Surrogate-model predictions

Task: estimate the ML-predicted HSE06 result for substitutional Sn complexed with vanadium in an interstitial position in diamond (C) (remark: shallow levels aren't counted).
Answer: transition level below conduction band (+2/+1) 3.69 eV